crystal  space group  theory  onset of direct absorption at 1 per μm [eV]
UGaNa2I6  R3  ML-r2SCAN+U shifted to the HSE06 gap  2.73